Values estimated by a neural network for real and hypothetical materials:

Na4Li2Ta4B8O25 in C2/c
functional: ML-r2SCAN
electron density of states mass: 2.45 m_e

tetragonal Sc2Pt4CuGa3 in #115
functional: ML-r2SCAN
formation energy with spin-orbit coupling: -0.86 eV/atom